Estimates, from a fitted model

For each compound: ML-estimated high-frequency dielectric constant; ML-estimated highest phonon frequency [cm⁻¹]; ML-estimated bandgap [eV]; ML-estimated mean atomic volume [Å³]
MnP2: 18.1 496 0.38 13.29
CsAs3: 6.3 314 1.41 36.0
YTlO3: 4.49 594 2.63 14.56
K2Pb2O5: 3.95 588 2.09 16.90
Ge0.9Sn0.1Te: 37.5 155 0.62 27.7
ZnH2: 4.06 1785 4.64 11.14
Sc3Tb5O12: 3.93 658 5.09 13.51
Ba2Co(BO3)2 [C2/m]: 3.22 1266 3.51 13.02
IF3: 2.93 601 3.13 17.30
La1.63Ba0.37CoO4 [I4/mmm]: 4.94 694 2.19 13.75
Pb0.2Sn0.8S: 13.8 269 1.09 24.7
P2Pt3Se8 [P-3m1]: 8.7 487 1.51 24.5
Ca2SbO4: 3.64 668 3.97 13.28
LaMnAsSe: 9.4 234 0.88 24.8